Rough figures, taken from calculations and perturbed at random.

Approximate HSE06 | an O–H defect pair (O_i–H_i) in zinc-blende SiGe (chemically ordered alloy) | binding energy (positive means attraction) for neutral pair from neutral constituents | 0.4 eV
The approximate HSE06 with spin–orbit coupling prediction for the conduction band offset (Si relative to Si0.3125Ge0.6875) of SiGe (68.75% Ge)/Si grown on Si0.3125Ge0.6875(001) is about -0.6 eV.
Estimated migration energy for two-dimensional diffusion in the (0 0 1) plane for V_N-mediated S_N diffusion in wurtzite AlN (P63mc, q = +2) (remark: The guest and the vacancy have formal charges of one sign, so they may repel, and be kept together only by the definition) (approximate r2SCAN): 4.96 eV.
For interstitial O in HfO2 (Pca21), the E(0/2−) - E_VBM at the approximate PBE0 level of theory is 2.8 eV.
The table lists the approximate HSE06 binding energy (positive means attraction) for neutral pair from neutral constituents for B on Si's site next to B on Si's site in 4H-SiC (P63mc) as 1.46 eV.
In the approximate r2SCAN description of substitutional S on Ge or Si sites at the Ge/Si(110) interface (1.59×10¹⁴ cm⁻²), the substitutional impurity energy in the bulk of the silicon, referenced to the principal interfacial site is about 0.24 eV.
Evaluating the binding energy (positive means attraction) for neutral pair from neutral constituents for an Y–F defect pair (Y_La–F_O) in A-type La2O3 (remark: a level of F_O(0) may be missing) with approximate HSE06 gives 0.49 eV.
With the approximate r2SCAN+rVV10 with HSE06 band edges functional, the valence band offset (CaSe relative to SrZn2P2) for the CaSe(100) [Fm-3m]/SrZn2P2(0001) [P-3m1] heterojunction works out to about -0.86 eV.
When a Σ5(210) grain boundary in Cu with C in hole 2 and its roomy atom taken out, in a 2-fold cell is treated with approximate r2SCAN (Ansatz, on a learned potential's structure, mesh ang: 32), the energy of segregation per defect is -0.62 eV.
Within the approximate HSE06 with spin–orbit coupling approximation, the energy change on segregation from the bulk for the Sb-for-Si substitution at plane 5, site 1 (4-fold coordinated by Si) in a-Mo0.33Si0.67-on-Si contact sample 2 takes the value -0.4 eV.
The approximate r2SCAN (VASP, relaxed, k points: 4) result for the shift in the Schottky barrier for electrons of the B-for-Si substitution at plane 4, site 1 (4-fold coordinated by Si) in a-Ti0.50Si0.50-on-Si contact sample 6 is 0.75 eV.
In approximate r2SCAN, the ΔE (substituting for Ge in bulk Si0.5Ge0.5, relative to the main interface site) associated with Zn substituting for Ge or Si at the Si0.5Ge0.5/Si(001) heterointerface (1.69×10¹⁴ cm⁻²) (remark: the alloy is an ordered stand-in) is 0.1 eV.
According to approximate r2SCAN, the upper bound to the energy barrier for migration in three dimensions for diffusion of interstitial Zr in wurtzite GaN (P63mc, q = +2) equals 1.68 eV.
Question: For Al substituting for Ge or Si at the Si0.75Ge0.25/Si(110) heterointerface (0.6×10¹⁴ cm⁻²) (remark: the alloy is an ordered stand-in), what is the ΔE_seg (Si0.75Ge0.25 bulk → interface) in approximate r2SCAN? Answer: 0.03 eV.
With exchange and correlation described by approximate r2SCAN, the E_bind of the vacancy-impurity complex (attractive if > 0) for vanadium migration by the vacancy mechanism in Ni (Fm-3m, fcc, on Ni's site, paired with a vacancy of Ni) is about -0.1 eV.
The approximate HSE06 result for the binding energy (positive means attraction) for neutral pair from neutral constituents of an Al–Al defect pair (Al_Si–Al_Si) in orthorhombic Si2N2O (Cmc21) is 0.3 eV.
The predicted energy of segregation per defect for a Σ13(320) grain boundary in Cu with S for its roomy atom, using approximate r2SCAN, is -0.81 eV.
